Values estimated by a neural network for possibly hypothetical materials:

Calculations on the Pt_S–S_Pt double antisite in monoclinic Pt5S4 (space group P2_1/c) (charge: 0) with ML-DFT-r2SCAN yield an energy to exchange two nearby atoms of 2.7 eV. Calculations on Ba6Bi2PSe (space group P21/c) with ML-r2SCAN+rVV10 yield a predicted band gap of 0.0 eV. With ML-GW (G0W0@r2SCAN), we obtain for monoclinic TlCaO2Cl (space group P2_1/m) a predicted band gap of 3.8 eV. Calculations on an In0.125Al0.5625Ga0.3125N/GaN heterostructure, pseudomorphic on Al0.1875Ga0.8125N(10−10) with ML-HSE06 with spin–orbit coupling (remark: this method failed a lab check) yield an electron barrier from the first layer into the second of -0.2 eV.